P₀.₉₉Sb₀.₀₁ has an ML-estimated work function of 4.2 eV at room temperature.
LaO₂ (room temperature) — ML-estimated α_L: 10.5 ppm/°C
Importantly, the ML-estimated electrical resistivity of SbAuSn is 51 microhm-centimetres.
Nominal ML-estimated elastic constant C11 of Rb2AgBiCl6: 48.8 gigapascals
Co₂Rb₄K₃Cl₁₁ | ML-estimated high-frequency dielectric constant | 2.39
The material of interest, Nb2CuNiO7, has an ML-estimated refractive index of 2.22.
Nominal ML-estimated bulk modulus of PdSnO₂ (R3̄m): 162 GPa
The ML-estimated lattice parameter a exhibited by HgGa₆Te₂ [P6̄2m] is 7.91 Å.
Among its properties, Bi3Se2NO10.34S0.66 has an ML-estimated energy gap of 3.48 eV.
At ambient conditions the ML-estimated formation enthalpy of GeTi₃ is -0.47 eV/atom.
Worth remembering: Mg(NO3)2 has an ML-estimated Vickers hardness of 0.74 gigapascals.
It is known that CoSbTe has an ML-estimated Vickers hardness of 235 HV.